ML estimates for real and hypothetical materials.

In3AlP4 (P-43m), Mg on Al's site / ML-HSE06 (remark: further charges may be stable) / transition level above valence band (0/-1): 0.07 eV
Ca1 S4 Sc2 (Pnma), $\mathrm{Mg_{Sc}}$ center / ML-r2SCAN with HSE06 band edges (remark: further charges may be stable) / transition level above valence band (0/-1): 0.10 eV
O1 Rh1 Sb1 (P2$_{1}$/c), $\mathrm{Ge_{O}}$ center / ML-r2SCAN with HSE06 band edges (remark: further charges may be stable) / transition level above valence band (0/-1): 0.31 eV
As4 Ge1 Sn1 Zn2 (I$\bar{4}$), $\mathrm{V_{As}}$ center / ML-r2SCAN with HSE06 band edges (remark: further charges may be stable) / transition level above valence band (0/-1): 0.52 eV
Ca3 Ge2 P4 (P2$_{1}$/c), $\mathrm{Si_{P}}$ center / ML-HSE06 (remark: further charges may be stable) / transition level above valence band (0/-1): 0.46 eV
yttrium oxyfluoride (YOF) (P4/nmm), $\mathrm{N_{O}}$ center / ML-HSE06 (remark: further charges may be stable) / transition level above valence band (0/-1): 2.25 eV
Cu2 Ga1 In1 O4 (P$\bar{3}$m1), $\mathrm{As_{O}}$ center / ML-HSE06 (remark: further charges may be stable) / transition level above valence band (0/-1): 1.00 eV
Ba1 O8 P2 Si1 (C2/m), $\mathrm{N_{O}}$ center / ML-r2SCAN with HSE06 band edges (remark: further charges may be stable) / transition level above valence band (0/-1): 2.82 eV
Al2 Se6 Zn3 (R3), $\mathrm{Se_{Al}}$ center / ML-HSE06 (remark: further charges may be stable) / transition level above valence band (0/-1): 1.22 eV
K4Ge12As3N9 (P-3m1), K vacancy / ML-HSE06 (remark: further charges may be stable) / transition level above valence band (0/-1): 0.09 eV
Ag1 In1 S1 Se1 (Cc), $\mathrm{Sn_{In}}$ center / ML-HSE06 (remark: further charges may be stable) / transition level above valence band (0/-1): 1.39 eV
Tb2Ti2O5Se2 (I4/mmm), Tb antisite on the Ti site / ML-r2SCAN with HSE06 band edges (remark: further charges may be stable; 4f levels left out) / transition level above valence band (0/-1): 0.00 eV